# Approximate values from a learned model (not calculations)

With ML-r2SCAN with HSE06 band edges, we obtain for the AlGaN2(10-10)/ZrGe interface (remark: this method failed a lab check) a φBn of 1.60 eV. Calculations on V3Si on 4H-SiC(000-1) with ML-r2SCAN with HSE06 band edges (remark: this method failed a lab check) yield a φBn of 1.28 eV. With ML-r2SCAN with HSE06 band edges, we obtain for GdSi2 on GaAs(001) (remark: this method failed a lab check; 4f levels left out) a φBn of 0.51 eV. With ML-r2SCAN with HSE06 band edges, we obtain for the 4H-SiC(0001)/Ti3Ir interface (remark: this method failed a lab check) a φBn of 0.85 eV. Calculations on ZrRh3 on AlGaN2(10-10) with ML-r2SCAN with HSE06 band edges (remark: this method failed a lab check) yield a φBn of 2.07 eV. With ML-r2SCAN with HSE06 band edges, we obtain for the ZnO(0001)/TaNi2Ga interface (remark: this method failed a lab check) a φBn of -0.74 eV. With ML-r2SCAN with HSE06 band edges, we obtain for the c-BN(110)/LaRu2 interface (remark: this method failed a lab check) a φBn of 2.11 eV. Calculations on the Ge(111)/TiP interface with ML-r2SCAN with HSE06 band edges (remark: this method failed a lab check) yield a φBn of 0.52 eV. Calculations on the 4H-SiC(0001)/IrSi interface with ML-r2SCAN with HSE06 band edges (remark: this method failed a lab check) yield a φBn of 1.90 eV. With ML-r2SCAN with HSE06 band edges, we obtain for the InAlAs2(110)/EuSi2 interface (remark: this method failed a lab check) a φBn of 0.45 eV. Calculations on the Ge(111)/TiB2 interface with ML-r2SCAN with HSE06 band edges (remark: this method failed a lab check) yield a φBn of 0.62 eV. Calculations on W on GaN(0001) with ML-r2SCAN with HSE06 band edges (remark: this method failed a lab check) yield a φBn of 0.72 eV. With ML-r2SCAN with HSE06 band edges, we obtain for the GaN(10-10)/Zr2Pd interface (remark: this method failed a lab check) a φBn of 0.70 eV. Calculations on the 6H-SiC(000-1)/IrTe2 interface with ML-r2SCAN with HSE06 band edges (remark: this method failed a lab check) yield a φBn of 1.42 eV. Calculations on the InP(110)/Y2In interface with ML-r2SCAN with HSE06 band edges (remark: this method failed a lab check) yield a φBn of 0.16 eV. Calculations on the BeTe(110)/ZrB2 interface with ML-r2SCAN with HSE06 band edges (remark: this method failed a lab check) yield a φBn of 1.41 eV. Calculations on the GaN(000-1)/Sc interface with ML-r2SCAN with HSE06 band edges (remark: this method failed a lab check) yield a φBn of 0.28 eV. Calculations on the H-terminated diamond(111)/TiH2 interface with ML-r2SCAN with HSE06 band edges (remark: this method failed a lab check) yield a φBn of 4.75 eV. With ML-r2SCAN with HSE06 band edges, we obtain for NbAu2 on ZnSe(001) (remark: this method failed a lab check) a φBn of 1.21 eV. With ML-r2SCAN with HSE06 band edges, we obtain for the GaAs(001)/Be4B interface (remark: this method failed a lab check) a φBn of 0.48 eV. Calculations on the O-terminated diamond(111)/TaSn2 interface with ML-r2SCAN with HSE06 band edges (remark: this method failed a lab check) yield a φBn of 3.79 eV. With ML-r2SCAN with HSE06 band edges, we obtain for the Ge(111)/ZrGe interface (remark: this method failed a lab check) a φBn of 0.46 eV. With ML-r2SCAN with HSE06 band edges, we obtain for the Ge(111)/Fe3Si interface (remark: this method failed a lab check) a φBn of 0.55 eV. With ML-r2SCAN with HSE06 band edges, we obtain for Re2P on CdSe(0001) (remark: this method failed a lab check) a φBn of -0.14 eV.